CuPd₂F₆ in P4₂/mnm, neutral Vac_Cu center, Cu-rich by ML-r²SCAN → formation enthalpy 2.76 eV
VCu₃ in Pm-3m, neutral Va_Cu center, Cu-rich by ML-r²SCAN → formation enthalpy 1.36 eV